Predictions of a model fitted to DFT for real and hypothetical materials.

Formula & Space group & Case & Functional & Result \\
\hline
Cd3MoN4 & Pmn2_1, No. 31 & - & ML-r2SCAN meta-GGA & band gap pressure coefficient 25 meV/GPa \\
BaSbAsO6 & P312 & - & ML-r2SCAN meta-GGA & highest polar LO phonon frequency 714 cm^-1 \\
BaY3Au & P2_1/m, No. 11 & - & ML-r2SCAN meta-GGA & λ × ρ0 41 ×10⁻¹⁶ Ω m² \\
BiScO3 & R3c, No. 161 & at 300 K & ML-r2SCAN meta-GGA & lattice contribution to the thermal conductivity with 100 nm grains 2.4 W/m·K \\